Surrogate-model predictions

With ML-estimated HSE06, we obtain for a Cl atom occupying an O site next to a Na_i interstitial in alpha-Al2O3 (remark: shallow levels aren't counted) a +2/0 level relative to the VBM of 6.95 eV. With ML-HSE06, we obtain for W on Si's site next to interstitial N in zinc-blende SiGe (an ordered alloy) (remark: shallow levels aren't counted) a ε(+1/0) above the valence band maximum of 0.73 eV. With ML-estimated HSE06, we obtain for a complex of Sc at a site normally held by Hf and the N interstitial at nearest-neighbour separation in ferroelectric orthorhombic HfO2 (remark: shallow levels aren't counted) a position of the 0/-1 level above the VBM of 2.83 eV. Calculations on a complex of a V_O vacancy and a Na atom at an interstitial site in α-quartz SiO2 (P3221) with ML-estimated HSE06 (remark: shallow levels aren't counted) yield a ε(+1/0) above the valence band maximum of 6.03 eV. Calculations on Cr at an interstitial site directly beside the N_O substitutional defect in wurtzite ZnO (P63mc) with ML-HSE06 (remark: shallow levels aren't counted) yield a +1/0 charge-state transition energy above the VBM of 2.28 eV. With ML-HSE06, we obtain for a C_i interstitial paired with a Mn interstitial in diamond (remark: shallow levels aren't counted) a position of the 0/-1 level above the VBM of 4.21 eV. Calculations on the Cd_Zr-Ga_Zr pair in monoclinic ZrO2 with ML-estimated HSE06 (remark: shallow levels aren't counted) yield a transition level above valence band (-1/-3) of 1.67 eV. With estimated HSE06, we obtain for a platinum atom occupying a silicon site paired with silicon replacing a carbon atom in 4H-SiC (P63mc) (remark: shallow levels aren't counted) a (0/-1) level measured from the valence band maximum of 1.82 eV.